crystal, space group, method, wavelength (dip in reflectance) [nm]
VCuSb, F-43m, ML-r2SCAN, 548
La2Pd4InGa, P-3m1, ML-r2SCAN, 516
YSnAgMg, F-43m, ML-r2SCAN, 641
Ca24ZnAg28Rh2, Ibam, ML-r2SCAN, 607